Estimates for ideal, clean interfaces

Task: estimate the estimated r²SCAN+rVV10 result for V₅Si₃(100) (I4/mcm)/Rb₂CaH₄(001) (I4/mmm) (remark: this method failed a lab check: work of separation).
Answer: work of separation W_sep 0.74 J/m2